Surrogate-model predictions

Compound, Symmetry, Case, Functional, Remark, Result
hafnium oxide (HfO2), "Pca2_1, orthorhombic", copper interstitial neighboring potassium replacing hafnium, estimated HSE06, -, binding energy Eb (> 0 is attractive) for (K(Hf)-Cu(i))^••• from K(Hf)^• + Cu(i)^•• -0.02 eV
hafnium zirconium oxide (HfZrO4), "Pc, monoclinic", "scandium replacing zirconium neighboring silver replacing zirconium, long-range-ordered alloy", estimated HSE06, -, binding energy Eb (> 0 is attractive) for (Ag(Zr)-Sc(Zr))′′′′ from Ag(Zr)′′′ + Sc(Zr)′ -0.33 eV
gallium nitride (GaN), -, manganese interstitial neighboring the beryllium interstitial, ML-HSE06, shallow levels aren't counted, charge-state transition level (0/+1) referenced to the VBM 3.03 eV
sinoite (Si2N2O), -, hydrogen interstitial neighboring sodium replacing silicon, ML-estimated HSE06, -, binding energy Eb (> 0 is attractive) for neutral defects 5.53 eV
tetragonal GeO2, -, germanium vacancy neighboring bromine replacing oxygen, ML-HSE06, -, binding energy Eb (> 0 is attractive) for Fermi energy at mid-gap 3.76 eV
zinc-blende AlAs, F-43m, B on Al's site next to interstitial H, ML-predicted HSE06, -, binding energy Eb (> 0 is attractive) for (B(Al)-H(i))^• from B(Al)^× + H(i)^• 0.42 eV
2H-MoS2, "P6_3/mmc, hexagonal", nitrogen interstitial neighboring rhenium replacing molybdenum, ML-HSE06, -, binding energy Eb (> 0 is attractive) for Fermi energy at the conduction band edge 0.42 eV
h-BN, "P6_3/mmc, hexagonal", strontium replacing boron neighboring antisite nitrogen on the boron sublattice, ML-estimated HSE06, shallow levels aren't counted, charge-state transition level (0/+1) referenced to the VBM 1.76 eV
β-Si3N4, -, "Mn(i) migration, singly positive", surrogate r2SCAN, -, migration barrier 0.24 eV
zinc-blende ZnSe, F-43m, N on Se's site next to interstitial Ni, ML-HSE06, -, binding energy Eb (> 0 is attractive) for (N(Se)-Ni(i))^× from N(Se)′ + Ni(i)^• 0.86 eV
Ge, Fd-3m, "Hf migration by the interstitial mechanism, diamond-cubic, charge 0", ML-r2SCAN, -, migration barrier 1.74 eV
zinc oxide (ZnO), -, sulfur replacing oxygen neighboring nitrogen replacing oxygen, ML-predicted HSE06, shallow levels aren't counted, charge-state transition level (0/+1) referenced to the VBM 0.9 eV
4H-SiC, P63mc, interstitial Cr next to interstitial Li, estimated HSE06, -, binding energy Eb (> 0 is attractive) for (Cr(i)-Li(i))^× from Cr(i)′ + Li(i)^• 1.33 eV
hexagonal La2O3, -, hafnium replacing lanthanum neighboring beryllium replacing lanthanum, estimated HSE06, -, binding energy Eb (> 0 is attractive) for neutral defects 4.29 eV
anatase TiO2, -, "Sc(i) migration, triply positive", ML-estimated r2SCAN, -, migration barrier 1.16 eV
ZnTe, F-43m, "C migration by the interstitial mechanism, zinc-blende, charge +2", ML-predicted r2SCAN, -, migration barrier 0.72 eV